Learned estimates of DFT results for materials that may not exist (not first-principles results).

1. AlGeMgN3 (space group Cc, #9), nitrogen vacancy: ML-HSE (remark: further charges may be stable) (0/1-) acceptor level above the valence band 3.9 eV
2. Y2RuGeAl (space group C2/m): ML-r²SCAN predicted bandgap 0.0 eV
3. ZrNb2Pt5 (space group R3m): ML-r²SCAN shear modulus μ 95 GPa
4. AgAlS (space group Cmcm, #63), (011) slab: an ML model of the study of adsorption in HSE06+D4 (starting from r2SCAN's structures) E_ads(H) from HSE06+D4 0.1 eV
5. B32Cu2Th15V15 (space group Pm, #6): ML-r²SCAN formation enthalpy -0.6 eV/atom
6. Ta(110) (Im-3m)/RbCl(100) (Fm-3m) interface, coincidence cell 2: ML-r2SCAN+rVV10 (remark: this method failed a lab check) separation work 0.4 J/m²
7. Au14Ni5Pd12Pt2 (space group R-3m, #166): ML-r²SCAN intraband plasma frequency 4.6 eV
8. CoGa6ScSn6 (space group Cmm2, #35): ML-HSE predicted bandgap 0.0 eV
9. Li5MgSbTe2 (space group P3m1, #156), (11-20) slab: ML-r2SCAN+rVV10 ionization potential 4.3 eV
10. BaLaY3Se3S2 (space group P63mc): ML-r²SCAN predicted bandgap 0.0 eV
11. GaO4ScZn (space group R3m, #160): ML-r2SCAN+rVV10 static dielectric constant κ 14
12. F12Ga2Li18O4 (space group P21/c, #14): ML-HSE predicted bandgap 4.2 eV
13. AuGa on top of GaAs(001): ML-r²SCAN specific interface energy γ_i 0.8 J/m²
14. HfTi on amorphous Al2O3: ML-r²SCAN (remark: a learned potential made the glass; this method failed a lab check) WF_eff 3.7 eV
15. ScZn on top of Ge(110): ML-r2SCAN with HSE06 band edges (remark: this method failed a lab check) φ_Bn 0.4 eV
16. Na(110)/corundum-structured Al2O3(0001) interface: ML-r2SCAN+rVV10 (remark: this method failed a lab check) ideal work of separation (W_sep) 1.1 J/m²
17. ordered Hf0.5Ti0.5O2 (space group Pc, #7): ML-r2SCAN+rVV10 bulk modulus B 203 GPa
18. CuErS2 (space group Pnma, #62), nickel substituting for copper: ML-HSE (remark: further charges may be stable; 4f levels left out) (1+/0) donor level above the valence band 0.7 eV
19. O4ScTa (space group Ima2, #46): ML-HSE electronic dielectric constant 4.5
20. melt-quenched amorphous Fe82Si18: ML-r²SCAN (remark: a learned potential made the glass) E_form 0.0 eV/atom
21. glassy La0.51Ga0.49O1.054N0.297: ML-r²SCAN (remark: a learned potential made the glass) static dielectric constant 21
22. SnSe2 monolayer on a Mo(100) electrode: ML-r2SCAN+rVV10 with HSE06 band edges (remark: this method failed a lab check) φ_Bn 0.3 eV
23. TiS3 monolayer on a Zn(10-10) electrode: ML-r2SCAN+rVV10 unrelaxed work of adhesion 0.5 J/m²
24. Ta2MoC3 (space group P63/mmc): ML-r²SCAN formation enthalpy -0.4 eV/atom